Surrogate-model predictions

When a F_N substitution paired with substitutional Sr on the Ga sublattice in wurtzite GaN (P63mc) is calculated with surrogate HSE06, the Fermi-level-dependent binding energy at the conduction band's bottom is 1.27 eV. When the nearest-neighbour pair of one Li atom in an interstitial position and a single F interstitial in 4H-SiC (P63mc) is calculated with surrogate HSE06, the binding energy in the neutral charge state is 4.23 eV. When a N atom occupying an O site next to an O atom at an interstitial site in α-quartz SiO2 is calculated with estimated HSE06, the pair binding energy (N_O(-1) + O_i(-2) → N_O–O_i(-3)) is -1.53 eV. We ran surrogate HSE06 on Sn substituting for Hf beside I substituting for O in baddeleyite-type HfO2 and found that its binding energy (positive if they attract) (I_O(+1) + Sn_Hf(-2) → I_O–Sn_Hf(-1)) is 1.22 eV. When As at a Si site paired with interstitial Cu in zinc-blende SiGe (an ordered alloy) is calculated with ML-HSE06, the stabilization energy of the pair in As_Si(+1) + Cu_i(-1) → As_Si–Cu_i(0) is 0.55 eV. We ran ML-predicted HSE06 on one Te atom in place of a host As atom paired with one Be atom in place of a host Ga atom at nearest-neighbour distance in zinc-blende GaAs and found that its binding energy at E_F = mid-gap is 0.48 eV. When an Al atom occupying a Zn site paired with Sb replacing a Zn atom in wurtzite ZnO is calculated with surrogate HSE06, the binding energy (positive if they attract) (Al_Zn(+1) + Sb_Zn(+3) → Al_Zn–Sb_Zn(+4)) is -1.27 eV. We ran ML-HSE06 on a nearest-neighbor pair of a Ga atom at an interstitial site and Mg on the Ga site in monoclinic Ga2O3 and found that its neutral complex dissociation energy is 4.17 eV. When nickel replacing an aluminum atom paired with a vacant oxygen site in α-Al2O3 (R-3c) is calculated with estimated HSE06, the stabilization energy of the pair in Ni_Al(0) + v_O(+2) → Ni_Al–v_O(+2) is 0.7 eV. When the F_P-H_i pair in 3C-GaP is calculated with ML-predicted HSE06, the binding energy associated with F_P(+1) + H_i(-1) → F_P–H_i(0) is 1.95 eV. We ran estimated HSE06 on Br on O's site next to Ge on Zr's site in Hf0.5Zr0.5O2 in hafnia's polar orthorhombic form, with Hf and Zr in alternate (001) planes and found that its energy gain upon Br_O(+3) + Ge_Zr(+1) → Br_O–Ge_Zr(+4) is 0.6 eV. We ran ML-estimated HSE06 on the As_Zr-Ga_Zr complex in monoclinic ZrO2 (P21/c) and found that its Fermi-level-dependent binding energy at the host's own trapped hole's level is 0.35 eV.